# Values estimated by a neural network for real and hypothetical materials

With ML-HSE06, we obtain for monoclinic CCaO5Ti (space group #14) a magnetic moment per atom of 0.000 μB/atom. Calculations on ScY2FeO6 (space group C2/c) (at 300 K) with ML-r2SCAN+U yield a lattice thermal conductivity along the c axis of 5.0 W/m-K. With ML-r2SCAN+rVV10 with HSE06 band edges, we obtain for the V(B) defect in monoclinic AsBCsK2P (space group #6) (at the defect's most favorable μ limit) (remark: further charges may be stable) a formation energy at the VBM for charge state -1 of 2.35 eV. Calculations on EuCoSi3 (space group I4mm) with ML-r²SCAN (remark: probably metallic, and in good metals electrons carry most of the heat) yield a minimum lattice thermal conductivity of 1.11 W/m-K. Calculations on orthorhombic Co3Lu4O8Se4Y2 (space group #21) (T = 300 K) with ML-r2SCAN+U yield a median group velocity vg of the heat carriers of 2.30 km/s. Calculations on Na2RuO4 (space group Fddd) with ML-r²SCAN yield a saturation magnetic polarisation Js of 0.001 T. Calculations on K3TaSe4 (space group I-43m) with ML-r2SCAN+rVV10 yield a volume of 31.8 Å^3/atom. Calculations on monoclinic HfLi4Mo3O16P4 (space group #6) with ML-HSE06, on the structure from r2SCAN+U, of the electrons alone, at long wavelengths yield an index of refraction of 1.86.